Neither calculated nor measured, every value below is a machine-learned model's estimate of what the named method would find. Some random noise has been added.

We consider the interface between Nb (110) and ZrO2 (210) (polar orthorhombic hafnia type) containing Si impurities at 3.4e14 cm⁻² (remark: not checked against measurements), for which the ML-estimated r2SCAN work of separation after relaxation is 1.5 J/m2.
Within ML-estimated r²SCAN+rVV10, the relaxed work of separation for the Ta (110)/rhombohedral trifluoride-structured AlF3 (01-12) interface with 8.3 atoms/nm² of C (remark: this method failed a lab check: a work of adhesion's change between two substrates) comes to about 1.17 J/m2.
Property: pair binding energy (neutral charge states, negative if unbound); system: a single Co atom replacing Mo directly beside the Zn adatom in MoSe2 monolayer; ML-estimated HSE06 value: 2.0 eV.
At the ML-estimated r2SCAN level, the best-site segregation energy for the TiAl3 (D022)/Si (111) heterointerface hosting an extra F atom between lattice sites (remark: an idealized interface) is -2.1 eV.
ML-estimated HSE06 puts the E_bind (positive means attraction) for neutral pair from neutral constituents for Nb on Zn's site next to Nb on Zn's site in wurtzite ZnO (P63mc) at about 0.1 eV.
Method: ML-estimated r2SCAN; property: relaxed work of separation; structure: the Sn (100)/matlockite-structured LaOBr (001) boundary decorated with 2.9 atoms/nm² of Cl (remark: not checked against measurements); value: 0.1 J/m2.
Based on ML-estimated HSE06, the neutral-interstitial binding energy for an interstitial Ru atom added to a vacancy whose nearest neighbours include three S in diamond cubic silicon (Fd-3m) is estimated at about 1.5 eV.
Our ML-estimated HSE06 estimate of the complex binding energy (positive = bound) for neutral pair from neutral constituents for the (P_{O} + Al_{i}) complex in cubic Sc2O3 (Ia-3) is 4.1 eV.
The ML-estimated r2SCAN data give the interfacial dopant segregation energy for Be at a site normally held by Si at the plane of contact between Si0.7Ge0.3O2 and Si (001) (remark: an idealized interface; a learned potential made the glass) as about -1.8 eV.
For the binding energy of the added interstitial of an interstitial N atom held at the N2V complex in diamond cubic Si (Fd-3m, no. 227) (remark: all defects neutral), ML-estimated HSE06 yields 2.9 eV.
Method: ML-estimated r²SCAN+rVV10; property: relaxed work of adhesion; structure: Co (0001) on Ti-terminated tetragonal perovskite-structured PbTiO3 (100) with 4.6 atoms of Ti per square nanometre where the two meet (remark: this method failed a lab check: a work of adhesion's change between two substrates); value: 2.4 J/m2.
Within the ML-estimated HSE06 approximation, the binding energy E_b (positive = bound) for neutral defects for the Ge_Si–Nb_Si complex in Si takes the value about 0.2 eV.
The ML-estimated r2SCAN prediction for the segregation energy (negative when the best interface site is more stable than a site inside the semiconductor) of an interstitial Ti atom where Y (hcp) meets Ge (111) (remark: an idealized interface) is -3.4 eV.
For a carbon–molybdenum defect pair (C$_{Be}$–Mo$_{Be}$) in bromellite (BeO), we find the ML-estimated HSE06 pair binding energy (neutral pair from neutral constituents, positive = bound) to be about 0.6 eV.
This section concerns the F-Zr pair (F(i)–Zr(i)) in zincblende SiGe (F-43m, ordered alloy phase), whose binding energy for neutral defects (energy cost of separating the pair) in ML-estimated HSE06 is 1.4 eV.
The ML-estimated r2SCAN functional places the segregation energy per dopant atom for Cl at an interstitial site at the interface of RhSi on SiGe (001) (remark: an idealized interface) at -2.60 eV.
With exchange and correlation described by ML-estimated HSE06, the binding energy Eb (positive = bound) for neutral pair from neutral constituents for a W–As defect pair (W_i–As_Zr) in monoclinic zirconium dioxide (P21/c) is about 2.75 eV.
